These calculated values have been blurred a little, so none is exact.

If approximate r²SCAN is used for In in place of Ge or Si at the interface of Si0.5Ge0.5 on Si(001) (1.69×10¹⁴ per cm²) (remark: the alloy is an ordered stand-in), the resulting energy on the substitutional site in the first atomic layer of Si relative to the main interface site is 0.15 eV.
We consider the ($\mathrm{Si_{Al}}$ + $\mathrm{Ga_{Al}}$) complex in aluminum nitride, for which the approximate r²SCAN trap level E$_{t}$ − E$_{v}$ (+1/−1) is 4.5 eV.
Note that the approximate r²SCAN complex binding energy for $\mathrm{P_{C}}^{•}$ + $\mathrm{C_{i}}^{×}$ → ($\mathrm{P_{C}}$–$\mathrm{C_{i}}$)$^{•}$ (isolated defects minus complex) for the ($\mathrm{C_{i}}$ + $\mathrm{P_{C}}$) complex in carbon (Fd$\bar{3}$m, no. 227) (remark: P_C–C_i(+1) is lower with its parts further apart) is about 1.11 eV.
When interfacial As-site N in the Al$_{0.25}$Ga$_{0.75}$As/GaAs(001) heterostructure (1.56×10¹⁴ cm⁻²) is treated with approximate r²SCAN, the change in the band offsets of Al$_{0.25}$Ga$_{0.75}$As relative to GaAs is about 0.07 eV.
The approximate r2SCAN+rVV10 with HSE06 band edges value of the electron barrier height for NbRu(110) on a B$_{4}$C(010) substrate (remark: this method failed a lab check: a barrier's change between two metals on one substrate) is 2.34 eV.
System: the ($\mathrm{Hf_{Al}}$ + $\mathrm{F_{O}}$) complex in α-alumina (R$\bar{3}$c, no. 167); functional: approximate HSE06; trap level E$_{t}$ − E$_{v}$ (0/−1): about 6.91 eV.
Here the metastable trap level E$_{t}$ − E$_{v}$ (+1/0) for the ($\mathrm{H_{i}}$ + $\mathrm{Si_{B}}$) complex in boron nitride (F$\bar{4}$3m, no. 216) is given by approximate HSE06 as about 1.71 eV.
The approximate HSE06 functional places the trap depth E$_{c}$ − E$_{t}$ (0/−2) for Ca on Al's site next to interstitial H in α-Al2O3 (R-3c) at about 2.02 eV.
Applied to the ($\mathrm{F_{O}}$ + $\mathrm{C_{O}}$) complex in HZO (Pc, no. 7, ordered alloy structure), approximate HSE06 gives the metastable trap level E$_{t}$ − E$_{v}$ (+1/0) as about 2.8 eV.
What does approximate PBE0 give for the trap level E$_{t}$ − E$_{v}$ (0/−1) of the ($\mathrm{C_{B}}$ + $\mathrm{Be_{B}}$) complex in hexagonal boron nitride? about 4.97 eV.
